{"compound": "Cr3Ir", "space_group": "P21/m", "method": "ML-r2SCAN", "magnitude of the spin polarisation of the Fermi-level density of states [%]": 0.6}
{"compound": "(2 1 1) Ac2Mn2O7 surface", "space_group": "Fd-3m", "method": "ML-r2SCAN+U", "estimated E_gap at the surface [eV]": 0.34}
{"compound": "MgRhF", "space_group": "Cmcm", "method": "ML-r2SCAN", "percentage of solar radiation absorbed by an opaque slab [%]": 50.9}
{"compound": "Cs3ScS3", "space_group": "P213", "method": "ML-r2SCAN+rVV10", "phonon contribution to the Helmholtz free energy (T = 600 K) [meV atom⁻¹]": -221}
{"compound": "Y12Co6As", "space_group": "Im-3", "method": "ML-r2SCAN", "total magnon bandwidth W_mag [meV]": 328}
{"compound": "Tl (0001) in contact with YAlO3 (100)", "method": "ML-r2SCAN+rVV10", "remark": "this method failed a lab check", "W_adh (upper limit 2 × metal surface energy) [J m⁻²]": 0.61}
{"compound": "SrIrGe", "space_group": "P213", "method": "ML-r2SCAN", "spin polarization of the current [%]": 1}
{"compound": "InGaF4", "space_group": "C2/c", "method": "ML-r2SCAN", "specific heat at constant volume at 298 K [kJ/(kg K)]": 0.500}
{"compound": "BiInO4", "space_group": "I41md", "method": "ML-r2SCAN+U", "bulk/shear modulus ratio": 2.61}
{"compound": "Sr3Mg2Zn4Ag3Rh4", "space_group": "P4/mmm", "method": "ML-r2SCAN", "Debye temperature T_D [K]": 244}
{"compound": "LaMg2GaZn", "space_group": "P4/n", "method": "ML-r2SCAN", "elastic constant C66 [GPa]": 35.7}
{"compound": "VWSi", "space_group": "Pnma", "method": "ML-r2SCAN", "imaginary part of the dielectric function at 633 nm": 23.2}